Values estimated by a neural network for known or invented materials (not simulated directly):

Within ML-HSE06, NaBa<sub>4</sub>CuO<sub>10</sub>C<sub>2</sub> (I-42m) is found to have a reflectance below the gap of 0.08.
Cu<sub>3</sub>Ag<sub>3</sub>P<sub>2</sub>S<sub>8</sub> (P1) was studied in ML-HSE06, where its reflectance below the gap equals 0.19.
Within ML-HSE06, Be5Ge7Sb3As3P4 (P-1) is found to have a reflectance below the gap of 0.30.
Bi<sub>2</sub>W<sub>3</sub>O<sub>16</sub>Te<sub>2</sub> (C2/c) was studied in ML-r2SCAN, where its reflectance below the gap equals 0.15.
InTlP<sub>2</sub>O<sub>7</sub> (P2<sub>1</sub>) was studied in ML-r2SCAN, where its reflectance below the gap equals 0.07.
Within ML-r2SCAN, GaInAl₂Mn₆As₈ (Pm) is found to have a reflectance below the gap of 0.31.
PrNaSe<sub>2</sub> (R-3m) was studied in ML-r2SCAN and r2SCAN+rVV10, where its reflectance below the gap equals 0.16.
Within ML-r2SCAN, Ni2ScNbO6 (R3) is found to have a reflectance below the gap of 0.16.
Within ML-HSE06, CsNO<sub>2</sub> (P3<sub>1</sub>21) is found to have a reflectance below the gap of 0.043.
Within ML-r2SCAN, MgSO<sub>3</sub> (Pnma) is found to have a reflectance below the gap of 0.07.
B<sub>16</sub>H<sub>12</sub>MnS<sub>2</sub>O<sub>4</sub> (P-1) was studied in ML-r2SCAN+rVV10 and HSE06, where its reflectance below the gap equals 0.07.
YNdNa<sub>2</sub>S<sub>4</sub> (R-3m) was studied in ML-r2SCAN and r2SCAN+rVV10, where its reflectance below the gap equals 0.14.
CuMn2TeO6 (Pnnm) was studied in ML-HSE06, where its reflectance below the gap equals 0.13.
Within ML-r2SCAN, Mg<sub>4</sub>TeSe<sub>2</sub>S (I-42m) is found to have a reflectance below the gap of 0.13.
Within ML-r2SCAN and r2SCAN+rVV10, Zn2Ge2Sb3P (C2) is found to have a reflectance below the gap of 0.36.
Within ML-r2SCAN and r2SCAN+rVV10, Ba<sub>2</sub>SbAlTe<sub>5</sub> (Cmc2<sub>1</sub>) is found to have a reflectance below the gap of 0.25.